Surrogate-model predictions

film of NiTe2(0001) on InVO4(010)
functional: ML-r2SCAN+rVV10
remark: this method failed a lab check: work of separation
work of separation: 0.42 J/m²

film of V2AlC(0001) on Ti(10-11)
functional: ML-r2SCAN+rVV10
work of separation: 4.87 J/m²

La(111)/BaO-terminated BaSnO3(001) interface
functional: ML-r2SCAN+rVV10
remark: this method failed a lab check: a work of adhesion's change between two substrates
work of separation: 1.21 J/m²

film of TiC(100) on NdCd(100)
functional: ML-r2SCAN+rVV10
work of separation: 2.18 J/m²

film of Pt(100) on Hf2Ge(211)
functional: ML-r2SCAN+rVV10
work of separation: 5.65 J/m²

film of Ti6Ge5(011) on Ti3AlN(110)
functional: ML-r2SCAN+rVV10
work of separation: 3.8 J/m²

film of BaWO4(001) on tetragonal PbTiO3(100)
functional: ML-r2SCAN+rVV10
work of separation: 1.23 J/m²

film of SrPd5(0001) on Hf(0001)
functional: ML-r2SCAN+rVV10
work of separation: 5.29 J/m²

film of ScPt3(110) on Zr(0001)
functional: ML-r2SCAN+rVV10
work of separation: 5.62 J/m²

film of Mo(110) on ZrTe(10-11)
functional: ML-r2SCAN+rVV10
work of separation: 3.32 J/m²

film of Mo3Al2C(110) on RuIn3(101)
functional: ML-r2SCAN+rVV10
remark: this method failed a lab check: work of separation
work of separation: 3.22 J/m²

film of NiAl(110) on Co2MnGe(110)
functional: ML-r2SCAN+rVV10
work of separation: 4.17 J/m²

film of RbHoS2(10-14) on AgInSe2(110)
functional: ML-r2SCAN+rVV10
work of separation: 0.51 J/m²

film of K3P(10-10) on SnSe2(0001)
functional: ML-r2SCAN+rVV10
work of separation: 0.65 J/m²

I-4 Cu2ZnSnS4(100) on Fm-3m KI(100)
functional: ML-r2SCAN+rVV10
work of separation: 0.18 J/m²

film of MgCu2(111) on RbPrSe2(10-14)
functional: ML-r2SCAN+rVV10
remark: this method failed a lab check: work of separation
work of separation: 1.02 J/m²

Ti(0001)/Ta-terminated Ta2AlC(0001) interface
functional: ML-r2SCAN+rVV10
remark: this method has passed no lab check, and failed one on pairs that react
work of separation: 5.05 J/m²

film of NbC(100) on Rh(111)
functional: ML-r2SCAN+rVV10
work of separation: 3.69 J/m²

film of BaI2(001) on BaF2(111)
functional: ML-r2SCAN+rVV10
work of separation: 0.35 J/m²

P63/mmc Ti2AlN(0001) on Pm-3m ScAl3(111)
functional: ML-r2SCAN+rVV10
work of separation: 4.37 J/m²

P63/mmc PdTe(10-10) on I4/mmm WSi2(101)
functional: ML-r2SCAN+rVV10
work of separation: 1.72 J/m²

film of Cs2PtC2(10-10) on Si(100)
functional: ML-r2SCAN+rVV10
work of separation: 0.55 J/m²

film of Ti2C(111) on SiC(100) [F-43m]
functional: ML-r2SCAN+rVV10
remark: this method failed a lab check: work of separation
work of separation: 6.48 J/m²

film of β-W(110) on RuO2(100)
functional: ML-r2SCAN+rVV10
work of separation: 4.63 J/m²